Estimates, from a fitted model

# ML-estimated band-gap energy [eV]; ML-estimated Debye temperature θ_D [kelvins]
CsKS (Pnma): 3.32 160
AgMnS3Sb (P2_1/c): 1.58 210
Al3FeO6: 2.94 820
Ho2O7Pt2: 2.08 400
O3P2S3Sn (R3): 3.33 240
V0.9Nb0.1O2 (P4_2/mnm): 0.68 650
Na0.85Sr0.15TeAu (P6_3/mmc): 0.76 150
Rb0.1Cu0.5Sn1.5Ga0.9N3: 1.36 440
P2Rb2S6Si: 2.88 200
Ga0.95Al0.05C: 1.94 520
CuCr1.6Sn0.4S4: 0.76 320
CrBr2.97I0.03: 1.55 170
Cs9Fe3O29V8: 1.93 270
As2O7SrZn: 4.52 370
Br6Cs4Sn: 3.64 110
Sr0.92Ca0.08BiClO2: 3.52 220
LaO6SbTi (Pnma): 3.46 450
Tm0.03Yb0.97V2LaO8: 3.40 400
AgRb2Se4Ta: 2.26 130
SnO0.7Te0.3: 0.64 220
AsSeSn: 0.81 210
Si0.5Ge0.5V4Se8: 0.33 270
BeGeP2: 1.83 550
GeO1.9S0.1: 4.66 400
BBr2CsO3Zn2: 5.95 190
NaOs0.8W0.2O3: 0.28 410
In4NaPrS10Si: 2.51 250
CrInTe3 (Cmc2_1): 0.30 180
Cl2Co6S5: 1.13 290
Ca0.68Eu0.32ZrO3: 2.94 540
Zn0.9Fe0.1S: 3.02 330
Hg0.07Sr0.93Te: 3.05 190